Learned estimates of DFT results for known or invented materials (not simulated directly).

We ran ML-HSE on Mg₃Te₂Se (#9) and found that its refraction index is 2.19.
When P₄IBr₃O₄ (#46) is calculated with ML-r²SCAN, the predicted E_g^dir is 2.80 eV.
When Mo₂AsP (#44) is calculated with ML-r²SCAN, the maximum atomic magnetic moment μ_max is 0.360 μ_B.
When Ba₂Pt₈Sb (barium platinum antimonide) (#38) is calculated with ML-r²SCAN, the imaginary dielectric function ε_2 (interband only) at 5 eV is 5.94.
When the (101̄) face of Sr₂ScWO₆ (strontium scandium tungsten oxide) (#14) is calculated with ML-r2SCAN+U, the mean tensile surface stress (τ_11 + τ_22)/2 is 0.77 N/m.
We ran ML-r²SCAN on intermetallic Hf₅Bi₄ (#164) and found that its calculated density is 12.5 g/cm^3.
When intermetallic Zr₂TiBi (#140) is calculated with ML-r²SCAN, the spectral reflectance R(λ) at 450 nm is 48.4 %.
When Pt2TaGa5B2 (P4/mbm) is calculated with ML-r²SCAN, the spectral reflectance R(λ) at 633 nm is 56.2 %.
We ran ML-HSE on the (110) face of alpha-zinc orthovanadate (from the bulk band edges) and found that its EA is 4.57 eV.
We ran ML-r2SCAN shifted to the HSE06 gap on cubic antiperovskite Ca₃SiO and found that its α_direct at λ = 589 nm is 25.4 per μm.
We ran ML-r²SCAN on Ag5Zr (P-1) and found that its solar absorptance of an opaque sample is 37.7 %.
We ran ML-r²SCAN on AlO (I213) and found that its universal anisotropic index is 1.13.